Calculated results with some random noise added

formula & space group & case & theory & remark & result \\
\hline
low quartz (SiO$_{2}$) & - & Ga–S defect pair ($\mathrm{Ga_{Si}}$–$\mathrm{S_{O}}$) & approximate HSE06 & - & binding energy (isolated defects minus complex) for ($\mathrm{Ga_{Si}}$-$\mathrm{S_{O}}$) (q = +2) from $\mathrm{Ga_{Si}}$ (q = +1) + $\mathrm{S_{O}}$ (q = +1) 4.02 eV \\
InGaZnO$_{4}$ & P2/m, monoclinic & N–vacancy defect pair ($\mathrm{N_{O}}$–$\mathrm{Va_{Ga}}$), an ordered alloy & approximate HSE06 & the host may rearrange around N_O–v_Ga(0); the host may rearrange around v_Ga(0); v_Ga can rearrange into a lower defect & binding energy (isolated defects minus complex) for ($\mathrm{N_{O}}$-$\mathrm{Va_{Ga}}$) (q = 0) from $\mathrm{N_{O}}$ (q = 0) + $\mathrm{Va_{Ga}}$ (q = 0) 3.23 eV \\
monoclinic Ga$_{2}$O$_{3}$ & - & In–Mg defect pair ($\mathrm{In_{Ga}}$–$\mathrm{Mg_{Ga}}$) & approximate HSE06 & - & binding energy (isolated defects minus complex) for ($\mathrm{In_{Ga}}$-$\mathrm{Mg_{Ga}}$) (q = -1) from $\mathrm{In_{Ga}}$ (q = 0) + $\mathrm{Mg_{Ga}}$ (q = -1) -0.21 eV \\
Si-I & - & Al–Co defect pair ($\mathrm{Al_{Si}}$–$\mathrm{Co_{i}}$) & approximate HSE06 & - & binding energy (isolated defects minus complex) for ($\mathrm{Al_{Si}}$-$\mathrm{Co_{i}}$) (q = 0) from $\mathrm{Al_{Si}}$ (q = -1) + $\mathrm{Co_{i}}$ (q = +1) 0.84 eV \\
bixbyite In$_{2}$O$_{3}$ & - & Al–N defect pair ($\mathrm{Al_{In}}$–$\mathrm{N_{O}}$) & approximate HSE06 & - & binding energy (isolated defects minus complex) for ($\mathrm{Al_{In}}$-$\mathrm{N_{O}}$) (q = 0) from $\mathrm{Al_{In}}$ (q = 0) + $\mathrm{N_{O}}$ (q = 0) 0.16 eV \\
baddeleyite-type HfO$_{2}$ & - & Ca–N defect pair ($\mathrm{Ca_{Hf}}$–$\mathrm{N_{O}}$) & approximate HSE06 & - & binding energy (isolated defects minus complex) for ($\mathrm{Ca_{Hf}}$-$\mathrm{N_{O}}$) (q = +2) from $\mathrm{Ca_{Hf}}$ (q = -2) + $\mathrm{N_{O}}$ (q = +4) 2.59 eV \\
corundum (Al$_{2}$O$_{3}$) & - & Mg–Ti defect pair ($\mathrm{Mg_{Al}}$–$\mathrm{Ti_{Al}}$) & approximate HSE06 & - & binding energy (isolated defects minus complex) for neutral defects 3.64 eV \\
4H-SiC & P6$_{3}$mc, hexagonal & Ge–vacancy defect pair ($\mathrm{Ge_{Si}}$–$\mathrm{Va_{C}}$) & approximate HSE06 & - & binding energy (isolated defects minus complex) for ($\mathrm{Ge_{Si}}$-$\mathrm{Va_{C}}$) (q = +2) from $\mathrm{Ge_{Si}}$ (q = 0) + $\mathrm{Va_{C}}$ (q = +2) 0.64 eV \\
tetragonal SrTiO$_{3}$ & I4/mcm, tetragonal & Sc–Sc defect pair ($\mathrm{Sc_{Ti}}$–$\mathrm{Sc_{Ti}}$) & approximate HSE06 & sensitive to the host's soft mode; the perfect host can distort, which the reference lacks & binding energy (isolated defects minus complex) for ($\mathrm{Sc_{Ti}}$-$\mathrm{Sc_{Ti}}$) (q = 0) from $\mathrm{Sc_{Ti}}$ (q = -1) + $\mathrm{Sc_{Ti}}$ (q = -1) + 2 h⁺ 0.1 eV \\
HfZrO4 & Pc & C on O's site next to Sr on Hf's site, an ordered alloy & approximate HSE06 & - & binding energy (isolated defects minus complex) for ($\mathrm{C_{O}}$-$\mathrm{Sr_{Hf}}$) (q = 0) from $\mathrm{C_{O}}$ (q = +2) + $\mathrm{Sr_{Hf}}$ (q = -2) 0.93 eV \\
BN & F-43m & C on B's site next to a vacancy of B & approximate HSE06 & v_B(-3) may not be converged & binding energy (isolated defects minus complex) for Fermi level at the conduction band minimum 0.83 eV \\
wurtzite GaN & P6$_{3}$mc, hexagonal & Sn–H defect pair ($\mathrm{Sn_{Ga}}$–$\mathrm{H_{i}}$) & approximate HSE06 & - & binding energy (isolated defects minus complex) for neutral defects 1.67 eV \\